Estimated by a model fitted to DFT

Formula  Method  Remark  Work of separation W_sep [J/m2]
LiBr(100) on top of ZnGa2Te4(100)  estimated r2SCAN+rVV10  -  0.16
Fe3Al2Si4(021) on top of MnIr(112)  estimated r2SCAN+rVV10  -  4.07
ScSb(100) on top of Nd2O2Se(0001)  estimated r2SCAN+rVV10  this method failed a lab check: work of separation  0.76
AlB2(10-12) on top of NiSi(111)  estimated r2SCAN+rVV10  -  3.22
Pmn21 Cu2MgSiSe4(010) on P63/mmc LiNbO2(0001)  estimated r2SCAN+rVV10  -  0.52
TiSe2(0001) on top of ZnSnF6(01-12)  estimated r2SCAN+rVV10  this method failed a lab check: work of separation  0.17
Mo(111) on top of Ti(10-11)  estimated r2SCAN+rVV10  -  5.28
Sc(0001) on top of MoSi-terminated Mo3Si(001)  estimated r2SCAN+rVV10  this method has passed no lab check, and failed one on pairs that react  3.59
Al3Sc(111) on top of ZrN(001)  estimated r2SCAN+rVV10  this method has passed no lab check, and failed one on pairs that react  1.83
R-3 Y6WO12(10-11) on R-3m RbNdSe2(10-14)  estimated r2SCAN+rVV10  -  1.22
ZrW2(100) on top of Mg3NF3(100)  estimated r2SCAN+rVV10  this method failed a lab check: work of separation  1.7
CoGe(110) on top of CuBSe2(101)  estimated r2SCAN+rVV10  this method failed a lab check: work of separation  1.78
Pm-3m VRh3(110) on Pm-3m TbZn(110)  estimated r2SCAN+rVV10  -  4
ZnGeO3(0001) on top of Bi2GeTe4(0001)  estimated r2SCAN+rVV10  -  0.39
Ti6Ge5(110) on top of Ti6O(10-10)  estimated r2SCAN+rVV10  -  3.92
R-3m B6O(01-12) on P4/nmm WO3(001)  estimated r2SCAN+rVV10  -  1.79
RbErO2(0001) on top of MgGeP2(001)  estimated r2SCAN+rVV10  -  0.44
Bi(0001) on top of NbSe2(0001)  estimated r2SCAN+rVV10  -  0.51
NbRu(110) on top of Mg(0001)  estimated r2SCAN+rVV10  -  2.74
HgPo(110) on top of Sn(100)  estimated r2SCAN+rVV10  -  0.94
CuAlS2(110) on top of Gd3GaO6(110)  estimated r2SCAN+rVV10  -  1.44
Im-3m Mo(110) on Fm-3m SrO(100)  estimated r2SCAN+rVV10  this method failed a lab check: work of separation  1.14
TaB(010) on top of Mo(100)  estimated r2SCAN+rVV10  -  7.98
CdP2(100) on top of Si3Ge(112) [diamond structure (110)]  estimated r2SCAN+rVV10  -  1.39
Ni3S2(01-12) on top of La2GeI2(0001)  estimated r2SCAN+rVV10  this method failed a lab check: work of separation  0.66
LuRh2(111) on top of α-W(111)  estimated r2SCAN+rVV10  -  4.94
Fm-3m MgO(100) on I-42d MgGeP2(001)  estimated r2SCAN+rVV10  -  0.35
Nb3Au(111) on top of CoSn2(100)  estimated r2SCAN+rVV10  -  3.1
HoTl(110) on top of V3B4(001)  estimated r2SCAN+rVV10  -  3.3
ZnIn2Se4(001) on top of GaAs(100)  estimated r2SCAN+rVV10  -  2.05
Pt(100) on top of V(100)  estimated r2SCAN+rVV10  -  5.69
NbP(101) on top of AgAlS2(101)  estimated r2SCAN+rVV10  this method failed a lab check: work of separation  1.81